| formula | space group | system | functional | remark | result |
|---|---|---|---|---|---|
| K4AmO10 | C2/m | - | ML-DFT-HSE06 | - | estimated band gap 1.98 eV |
| Cr(100) (Im3̄m)/Te(101̄0) (P3₁21) interface | - | - | ML-r²SCAN+rVV10 with HSE06 band edges | this method failed a lab check | electron barrier 0.36 eV |
| SrMg3Zn3 | P63/m | - | ML-DFT-r2SCAN | - | estimated band gap 0.00 eV |
| rhombohedral Sr₁₀Ge₃O₁₆(101̄4) surface | R3̄m | - | ML-DFT-r2SCAN | - | surface energy 0.99 J/m2 |
| amorphous SiO₂/HfO₂ stack with an oxide layer whose cations are 75% sodium and 25% dysprosium | - | - | ML-DFT-r2SCAN | a learned potential made the glass; this method failed a lab check; the HfO2 is largely crystalline | threshold shift -1.351 V |
| monoclinic RbPb₂CeBr₈ | P2/m | - | ML-DFT-HSE06 | - | estimated band gap 3.84 eV |
| trigonal ZnAs₂PtO₇ | P3̄1m | - | ML-DFT-r2SCAN | - | electron effective mass 0.36 m_e |
| triclinic ZnGaAsO | P1̄ | As antisite on the O site | ML-DFT-HSE06 | further charges may be stable | transition level above valence band (0/-1) 0.28 eV |